Properties predicted by machine learning for real and hypothetical materials (not first-principles results)

[ML-DFT (r2SCAN)] monoclinic CaMgGe₂O₆ (C2/c): highest infrared-active longitudinal optical mode frequency = 901 cm⁻¹
[ML-DFT (r2SCAN)] tetragonal La₄Ag₃Ga (P4/mmm): DOS(EF) = 0.79 per eV per atom
[ML-r2SCAN+rVV10] Fd-3m Bi2Ir2O7(111) on Pnma NiGe(001): contact potential difference V_CPD = -0.10 eV
[ML-DFT (r2SCAN)] TiNi3In2 (P-3m1): ε1 at 633 nm = 4.8
[ML-DFT (r2SCAN)] Be2SnGeP4 (I-4): total integrated IR intensity = 2220 km/mol
[ML-r2SCAN+rVV10 and r2SCAN] rhombohedral Nd₂TeS₂ (R-3m): hole polaron binding energy = 39 meV
[ML-DFT (r2SCAN)] orthorhombic V₉Ir₃Pt₁₆Rh₄ (Cmcm): average sound velocity = 3.09 km s⁻¹
[ML-r2SCAN shifted to the HSE06 gap] monoclinic MnNbCdClO₆ (C2/m): nc(589 nm) = 2.06
[ML-r2SCAN+U] tetragonal SrMn₂O₄ (P-4m2): phonon free energy at 600 K = -55 meV/atom
[ML-DFT (r2SCAN)] tetragonal Hf₅TiRu₄ (P4/mmm): DOS(EF) = 0.401 per eV per atom
[ML-DFT (r2SCAN)] monoclinic Ca₂Pd₆GaGe (C2/m): ħω_p (max) = 4.08 eV
[ML-DFT (r2SCAN)] hexagonal CoSi₆Sb (P6₃/mcm): largest local spin moment inside an integration sphere = 0.51 μ_B